Estimated by a model fitted to DFT

Q: What does ML-predicted r2SCAN+rVV10 give for CaZn2P2(10-11) on top of AlN(10-10)?
A: The work of separation is 1.22 J m-2.

Q: What does ML-predicted r2SCAN+rVV10 give for Ti(0001) on top of Zn2V2O7(021) (remark: this method failed a lab check: work of separation)?
A: The work of separation is 4.28 J m-2.